A fitted model's guesses (not calculations)

Calculations on Y0.5Bi0.5GaO3/KTa0.25Sb0.75O3 on KTaO3(001) with an ML model of a dielectric-dependent hybrid with spin–orbit coupling (remark: this method failed a lab check) yield an electron barrier from the first layer into the second of -2.52 eV.

With an ML model of a dielectric-dependent hybrid with spin–orbit coupling, we obtain for the NaTaO<sub>3</sub>/LaScO<sub>3</sub> heterojunction grown on SrTiO<sub>3</sub>(001) (remark: this method failed a lab check) an electron barrier from the first layer into the second of 2.20 eV.